A fitted model's guesses for materials that may not exist (not first-principles results):

formula	space group	functional	orientation-averaged linear expansion coefficient α(300 K) [×10⁻⁶ K⁻¹]
KHC5O4S2	P2_1/c, No. 14	ML-r²SCAN+U	24.4